# Output of a DFT surrogate for materials that may not exist

[ML-DFT-r2SCAN] Ti5Tc3Bi2W9C (I4/mmm), C and Ti on each other's sites, charge: 0: energy to exchange two nearby atoms = 5.72 eV
[ML-DFT-r2SCAN] Zr3Al (P42/n), Al and Zr on each other's sites, charge: 0: energy to exchange two nearby atoms = 1.31 eV
[ML-DFT-r2SCAN] SrScZrN3 (C2/c, No. 15), Sr_Zr + Zr_Sr antisite pair, charge: 0: energy to exchange two nearby atoms = 2.78 eV
[ML-DFT-r2SCAN] CaSn2O2(PO4)2 (Fddd, No. 70), Sn_P + P_Sn antisite pair, charge: 0: energy to exchange two nearby atoms = 3.76 eV
[ML-DFT-r2SCAN] Fe4Pd5Pt2 (C2/m, No. 12), Pd_Fe + Fe_Pd antisite pair, charge: 0: energy to exchange two nearby atoms = 0.09 eV
[ML-r2SCAN+rVV10] SeTe (Fm-3m, No. 225), Se_Te + Te_Se antisite pair, charge: 0: energy to exchange two nearby atoms = 0.15 eV
[ML-DFT-r2SCAN] Mn8Ga7CoSe8O12 (P1, No. 1), Ga_Mn + Mn_Ga antisite pair, charge: 0: energy to exchange two nearby atoms = 0.58 eV
[ML-DFT-r2SCAN] BaPtZn2 (R3m, No. 160), Pt_Zn + Zn_Pt antisite pair, charge: 0: energy to exchange two nearby atoms = 0.86 eV
[ML-r2SCAN+rVV10] SrPtS3 (Pnma, No. 62), Sr_Pt + Pt_Sr antisite pair, charge: 0: energy to exchange two nearby atoms = 3.59 eV
[ML-r2SCAN+rVV10] InSi9Ge2As8 (Cc, No. 9), Ge_Si + Si_Ge antisite pair, charge: 0: energy to exchange two nearby atoms = -0.18 eV
[ML-r2SCAN+U] CrMoO4F (P4/nmm, No. 129), O_Mo + Mo_O antisite pair, charge: 0: energy to exchange two nearby atoms = 8.97 eV
[ML-DFT-r2SCAN] WAu4 (I4/m), Au and W on each other's sites, charge: 0: energy to exchange two nearby atoms = 0.91 eV
[ML-DFT-r2SCAN] Ni7BiSi8 (P-1), Ni and Bi on each other's sites, charge: 0: energy to exchange two nearby atoms = 2.34 eV
[ML-DFT-r2SCAN] Fe4GeB6 (P4/n, No. 85), Fe_Ge + Ge_Fe antisite pair, charge: 0: energy to exchange two nearby atoms = 2.46 eV
[ML-DFT-r2SCAN] ordered TiSn0.25Si1.75 (P-1, No. 2), Sn_Si + Si_Sn antisite pair, charge: 0: energy to exchange two nearby atoms = 0.45 eV
[ML-DFT-r2SCAN] NiCo2O4 (nickel cobalt oxide) (Fd-3m, No. 227), Co_Ni + Ni_Co antisite pair, charge: 0: energy to exchange two nearby atoms = 0.58 eV
[ML-DFT-r2SCAN] Ti2CrIn (P4/mmm), Cr and In on each other's sites, charge: 0: energy to exchange two nearby atoms = 1.16 eV
[ML-DFT-r2SCAN] CdGaON (Pmn2_1, No. 31), Cd_N + N_Cd antisite pair, charge: 0: energy to exchange two nearby atoms = 5.93 eV
[ML-DFT-r2SCAN] V3Si (P21/m), V and Si on each other's sites, charge: 0: energy to exchange two nearby atoms = 1.70 eV
[ML-DFT-r2SCAN] ordered PbMg0.5Cd0.5TeO6 (P-3, No. 147), Mg_Cd + Cd_Mg antisite pair, charge: 0: energy to exchange two nearby atoms = 0.37 eV
[ML-DFT-r2SCAN] HgCd2S3 (Fdd2, No. 43), Hg_Cd + Cd_Hg antisite pair, charge: 0: energy to exchange two nearby atoms = 0.03 eV
[ML-DFT-r2SCAN] ScPdAl2 (Cmcm), Sc and Pd on each other's sites, charge: 0: energy to exchange two nearby atoms = 2.40 eV
[ML-DFT-r2SCAN] VBi2 (P6_222, No. 180), Bi–V antisite pair, charge: 0: energy to exchange two nearby atoms = 2.46 eV
[ML-r2SCAN+rVV10] CaCdSe2 (I-42d, No. 122), Ca_Cd + Cd_Ca antisite pair, charge: 0: energy to exchange two nearby atoms = 0.62 eV